Machine-learning estimates, not calculations

1. SiS2 (010) with a Zr5Ge3 (10-10) overlayer: surrogate r²SCAN+rVV10 (remark: this method failed a lab check: work of separation) interface separation energy 1.65 J/m2